A fitted model's guesses for real and hypothetical materials.

Formula  Space group  Case  Method  Remark  Result
tetragonal Y5Hg4S (001) surface  I4/m, tetragonal  -  ML-r²SCAN+rVV10  -  work function Φ 3.49 eV
amorphous S36Ge11Ag53  -  -  ML-r²SCAN+rVV10  a learned potential made the glass  density (d) 6.63 g cm⁻³
In0.6875Ga0.3125As0.125P0.875/Ge on GaAs(110)  -  -  ML-HSE06 + spin-orbit coupling  this method failed a lab check  conduction band lineup (second layer measured from the first layer) -0.03 eV
cubic Ba2YTiO6 (210) surface  Fm-3m, cubic  -  ML-BEEF-vdW, on RPBE's structures  -  adsorption energy ΔE_O calculated with the BEEF-vdW functional 1.99 eV
SrAg5(0001)/WSe2(0001)  -  -  ML-r²SCAN+rVV10  this method failed a lab check  work of separation (WoS) 0.70 J/m2
GeP3  R3m  -  ML-r²SCAN+rVV10  -  modulus of rigidity (G) 32.6 GPa
amorphous Si0.74Mg0.18Ti0.08O1.82  -  -  ML-r²SCAN  a learned potential made the glass  energy of formation -2.92 eV per atom
tetragonal CaPtPdGe2  I-4m2, tetragonal  -  ML-r²SCAN  -  modulus of rigidity (G) 28.1 GPa
orthorhombic FePd15O16  Fmmm, orthorhombic  -  ML-r²SCAN+U  -  plasma energy 1.15 eV
monoclinic NaAgNpS3  P2_1/m, monoclinic  -  ML-HSE06  -  estimated band-gap energy 1.78 eV
HfSiS/1L ZrSe3 junction  -  -  ML-r²SCAN+rVV10 with HSE06 band edges  this method failed a lab check  Schottky barrier height for electrons 0.37 eV
hexagonal MoTe2(0001) on hexagonal CdS(11-20)  -  -  ML-r²SCAN+rVV10 with HSE06 band edges  -  valence band lineup (film measured from the substrate) 1.27 eV
In0.1875Al0.125Ga0.6875As/Al0.875Ga0.125As on AlP(001)  -  -  ML-HSE06 + spin-orbit coupling  this method failed a lab check  conduction band lineup (second layer measured from the first layer) -0.19 eV
monolayer HfS2 on Fe(110)  -  -  ML-r²SCAN+rVV10  -  ideal work of separation (unrelaxed) 1.65 J/m2
bilayer TaPd2Te2  -  -  ML-r²SCAN+rVV10  this method failed a lab check  reversible work of separation per unit interface area 0.374 J/m2
ZnSe1−xTex (x = 0.75)/In0.8125Al0.1875As0.75P0.25 heterostructure, (001) orientation, at the in-plane lattice constant of InP  -  -  ML-HSE06 + spin-orbit coupling  this method failed a lab check  valence band lineup (first layer measured from the second layer) 0.05 eV
1T-TaS2/1L GaSe junction  -  -  ML-r²SCAN+rVV10  -  ideal work of separation (unrelaxed) 0.27 J/m2
rhombohedral Zr2InN  R-3m, rhombohedral  neutral N vacancy (V_N), N-rich growth conditions  ML-r²SCAN  -  formation enthalpy 4.34 eV
rhombohedral Ti2Ta2C3O  R-3m, rhombohedral  -  ML-r²SCAN  -  estimated band-gap energy 0.00 eV
monolayer WSe2 on TaS2  -  -  ML-r²SCAN+rVV10 with HSE06 band edges  this method failed a lab check  Schottky barrier height for electrons 1.94 eV
Al3Sc(111)/MoC(10−10) (tungsten carbide structure)  -  -  ML-r²SCAN+rVV10  this method failed a lab check  interfacial cleavage energy 3.86 J/m2
tetragonal Sr2PdSi3Sn4  P-4m2, tetragonal  -  ML-r²SCAN  -  plasma energy 4.61 eV
CaNiO3  P63mc  at 300 K  ML-r²SCAN  -  isotope-pure lattice thermal conductivity (LTC) 16.8 W/mK
monoclinic N22H17P  P2_1, monoclinic  -  ML-HSE06  -  estimated band-gap energy 5.55 eV